Ca3CdSe4 in P-4m2 | ML-r2SCAN+rVV10 | shear modulus of elasticity: 6.8 GPa
Tl4GeS4 in No. 9 | ML-r2SCAN | shear modulus of elasticity: 6.3 GPa
Ca-Bi compound Ca5Bi in No. 65 | ML-r2SCAN | shear modulus of elasticity: 15.5 GPa
Ba8LaTaC4N4 in No. 87 | ML-r2SCAN+rVV10 | shear modulus of elasticity: 17.1 GPa